Machine-learning estimates, not calculations

Im-3m Ta(100) on I41/amd ThCl4(101) was studied in estimated r²SCAN+rVV10 (remark: this method failed a lab check: work of separation), where its work of interfacial separation equals 1.01 J/m². a ruthenium aluminide (111) [Pm$\bar{3}$m]/Ba$_{3}$In$_{2}$O$_{6}$(001) [I4/mmm] stack was studied in estimated r²SCAN+rVV10 (remark: this method failed a lab check: work of separation), where its work of interfacial separation equals 1.74 J/m². a nickel monoboride (010) [Cmcm]/Ba$_{2}$PCl(10$\bar{1}$4) [R$\bar{3}$m] stack was studied in estimated r²SCAN+rVV10 (remark: this method failed a lab check: work of separation), where its work of interfacial separation equals 1.15 J/m². Within estimated r²SCAN+rVV10, F-43m TiCoSb(110) on Immm Sr2PdO3(001) is found to have a work of interfacial separation of 1.25 J/m².